TiB1.94Pt0.03 sample notes — ML-estimated elastic constant C13 should be 87 GPa.